Machine-learning estimates for possibly hypothetical materials (not calculations):

The (011̄2) surface of Cs₃(TeO₃)Cl (P3m1) was studied in ML-r²SCAN+U+rVV10, where its ionization potential equals 4.81 eV.